Estimated by a model fitted to DFT

HfZrO4 (space group Pc), Al-on-Zr substitution adjacent to an extra Cu atom between lattice sites, an ordered alloy by estimated HSE06 → association energy for Al_Zr(-1) + Cu_i(-1) → Al_Zr–Cu_i(-2) 0.34 eV
wurtzite GaN, Al substituting for Ga next to a Fe interstitial by ML-HSE06 → binding energy, neutral complex from neutral partners 0.04 eV
zinc-blende GaAs, Cu replacing a Ga atom next to a Mn_i interstitial by ML-predicted HSE06 → neutral binding energy 2.12 eV
SiGe, ordered as zinc blende (the real alloy is random), Ga on Si's site next to interstitial Mn by ML-HSE06 → energy released by the reaction Ga_Si(-1) + Mn_i(+1) → Ga_Si–Mn_i(0) 0.51 eV
monoclinic ZrO2, W on the Zr sublattice in the first coordination shell of one Ga atom in place of a host Zr atom by ML-estimated HSE06 → binding energy for E_F pinned at the conduction band's bottom 0.01 eV
bixbyite In2O3, Zr-on-In substitution next to As at a site normally held by O by surrogate HSE06 → equilibrium binding energy at the conduction band's bottom 0.46 eV
ZrSiO4 (space group I41/amd), B occupying one Zr site next to the H interstitial by ML-estimated HSE06 → energy gain upon B_Zr(0) + H_i(+1) → B_Zr–H_i(+1) 1.28 eV
C (space group Fd-3m), complex of Na substituting for C and an O atom at an interstitial site by ML-estimated HSE06 → binding energy of the neutral pair 3.95 eV
diamond cubic Si, Sb occupying one Si site adjacent to Ag at a site normally held by Si by surrogate HSE06 → complex binding energy with E_F at the valence band's top 0.16 eV
h-BN (space group P63/mmc), Li_i defect and an interstitial Cl atom on neighbouring sites by ML-predicted HSE06 → neutral binding energy 3.62 eV
monoclinic Ga2O3, Br on O's site next to Re on Ga's site by ML-HSE06 → binding energy for Br_O(+1) + Re_Ga(0) → Br_O–Re_Ga(+1) 0.1 eV
monoclinic HfO2, Fe on the Hf sublattice with Cu at an interstitial site as its nearest neighbour by surrogate HSE06 → binding energy (positive if they attract) (Fe_Hf(-2) + Cu_i(+1) → Fe_Hf–Cu_i(-1)) 1.29 eV
zinc-blende BAs, Hf at a B site next to Te in place of one As atom by estimated HSE06 → binding energy (positive if they attract) (Hf_B(+1) + Te_As(+1) + e⁻ → Hf_B–Te_As(+1)) -0.37 eV
alpha-quartz SiO2, C on O's site next to Zn on Si's site by ML-HSE06 → binding energy (positive if they attract) (between neutral defects) 5.28 eV
3C-SiC (space group F-43m), Be_Si-Cl_Si complex by ML-predicted HSE06 → E_B (neutral) 3.78 eV
rock-salt MgO, nearest-neighbour configuration of the O vacancy and F occupying one O site by surrogate HSE06 → binding energy (positive if they attract) (F_O(+1) + v_O(+2) → F_O–v_O(+3)) -0.76 eV
fluorite CaF2, complex of P occupying one Ca site and one Li atom in place of a host Ca atom at nearest-neighbour separation by ML-predicted HSE06 → binding energy for E_F pinned at mid-gap 0.75 eV
orthorhombic Si2N2O, F occupying one O site as a nearest neighbour of one Ca atom in place of a host Si atom by ML-predicted HSE06 → complex binding energy, Ca_Si(+1) + F_O(+1) → Ca_Si–F_O(+2) 1.12 eV
wurtzite ZnO, Ga on O's site next to Hf on Zn's site by ML-predicted HSE06 → reaction energy gain for Ga_O(+1) + Hf_Zn(+2) → Ga_O–Hf_Zn(+3) -0.65 eV
β-Si3N4, C_Si-Mg_Si pair by estimated HSE06 → fixed-charge binding energy for C_Si(0) + Mg_Si(-1) → C_Si–Mg_Si(-1) 1.2 eV
CuAu-type InGaAs2, substitutional W on the In sublattice paired with a Cu_i interstitial, an ordered alloy by estimated HSE06 → complex binding energy with E_F at mid-gap -0.04 eV
crystalline InGaZnO4, with Ga and Zn ordered in rows, complex of Si replacing a Ga atom and Sr on the In site by ML-estimated HSE06 → binding energy, neutral complex from neutral partners 2.99 eV
fluorite CeO2, As on the O site paired with Mo replacing a Ce atom by ML-estimated HSE06 → energy lowering upon pairing, As_O(-1) + Mo_Ce(+1) → As_O–Mo_Ce(0) 1.38 eV
2H-MoS2, Li_i defect and one Zn atom in place of a host Mo atom side by side by estimated HSE06 → binding energy of the pair in charge state -1 1.11 eV
anatase TiO2, Nb substituting for Ti immediately neighbouring Hf occupying one Ti site by surrogate HSE06 → binding energy with the Fermi level at mid-gap -0.05 eV
rhombohedral LaAlO3, Hf_Al-Ta_La pair by ML-estimated HSE06 → binding energy (positive if they attract) (Hf_Al(+1) + Ta_La(0) → Hf_Al–Ta_La(+1)) 0.4 eV
zinc-blende InP, F at a site normally held by P with Cd substituting for In as its nearest neighbour by surrogate HSE06 → neutral complex dissociation energy 1.77 eV
quartz-type GeO2, nearest-neighbour configuration of Zn substituting for Ge and substitutional Na on the Ge site by estimated HSE06 → binding energy (positive if they attract) (Na_Ge(-1) + Zn_Ge(0) → Na_Ge–Zn_Ge(-1)) 2.19 eV
diamond-cubic Ge, Ti_Ge-C_i pair by ML-estimated HSE06 → binding energy with pair and constituents neutral 0.63 eV
wurtzite AlN, complex of an interstitial Co atom and the N monovacancy at nearest-neighbour separation by surrogate HSE06 → binding energy, neutral complex from neutral partners 2.62 eV
zinc-blende GaP (space group F-43m), titanium on the gallium site beside nitrogen on the phosphorus site by ML-HSE06 → Fermi-level-dependent binding energy at the valence band's top 0.09 eV
rutile SnO2, Ga-on-Sn substitution immediately neighbouring the Sr_Sn substitutional defect by surrogate HSE06 → energy released by the reaction Ga_Sn(-1) + Sr_Sn(-1) → Ga_Sn–Sr_Sn(-2) 0.31 eV